ScB2 on CdSe(000-1) was studied in ML-r²SCAN, where its specific interface energy γi equals -0.01 J/m^2. Rh2Sb on Si(001) was studied in ML-r²SCAN, where its specific interface energy γi equals -0.77 J/m^2. the BeTe(110)/Mo2N interface was studied in ML-r²SCAN, where its specific interface energy γi equals 1.30 J/m^2. the BeTe(001)/PtGe interface was studied in ML-r²SCAN, where its specific interface energy γi equals 0.90 J/m^2. Within ML-r²SCAN, VPt2 on ZnTe(110) is found to have a specific interface energy γi of 1.14 J/m^2. Within ML-r²SCAN, the Ge(110)/ZrVSi interface is found to have a specific interface energy γi of 0.41 J/m^2. Within ML-r²SCAN, the c-BN(110)/ScAl3 interface is found to have a specific interface energy γi of 2.97 J/m^2. Within ML-r²SCAN, the AlN(000-1)/Zr2Si interface is found to have a specific interface energy γi of 1.97 J/m^2. the AlP(110)/NiGa interface was studied in ML-r²SCAN, where its specific interface energy γi equals 1.06 J/m^2. Within ML-r²SCAN, LaRh3 on InAlAs2(110) is found to have a specific interface energy γi of -0.34 J/m^2. Within ML-r²SCAN, TiCr2 on GaN(10-10) is found to have a specific interface energy γi of 0.68 J/m^2. Within ML-r²SCAN, the GaN(000-1)/LaSi interface is found to have a specific interface energy γi of 0.44 J/m^2. Within ML-r²SCAN, Pt3Si on AlGaAs2(110) is found to have a specific interface energy γi of 0.22 J/m^2. the Ge(100)/WIr interface was studied in ML-r²SCAN, where its specific interface energy γi equals 1.07 J/m^2. Within ML-r²SCAN, the Si(100)/Ti3Pd5 interface is found to have a specific interface energy γi of -0.01 J/m^2. RuO2 on AlGaN2(10-10) was studied in ML-r²SCAN, where its specific interface energy γi equals -0.32 J/m^2. Within ML-r²SCAN, the AlGaAs2(001)/YPd3 interface is found to have a specific interface energy γi of 0.32 J/m^2. Within ML-r²SCAN, Lu on GaP(110) is found to have a specific interface energy γi of -2.96 J/m^2. the 4H-SiC(000-1)/TaB interface was studied in ML-r²SCAN, where its specific interface energy γi equals 3.03 J/m^2. Within ML-r²SCAN, the O-terminated diamond(110)/Pd2Si interface is found to have a specific interface energy γi of 0.31 J/m^2. the CdTe(110)/Ni2Ga3 interface was studied in ML-r²SCAN, where its specific interface energy γi equals 1.10 J/m^2. Within ML-r²SCAN, the AlGaN2(000-1)/ZrSi2 interface is found to have a specific interface energy γi of 0.45 J/m^2. Within ML-r²SCAN, the β-Ga2O3(100)/HfOs interface is found to have a specific interface energy γi of -1.78 J/m^2. Within ML-r²SCAN, the β-Ga2O3(001)/Fe interface is found to have a specific interface energy γi of 3.71 J/m^2.